Co3Ho2Si5 [P-31m], neutral point defect V_Si, Si-rich by ML-r2SCAN meta-GGA -> defect formation energy 2.12 eV
a-HfSiO4/CdRu interface by ML-r2SCAN meta-GGA (remark: a learned potential made the glass) -> unrelaxed work of separation 0.39 J/m²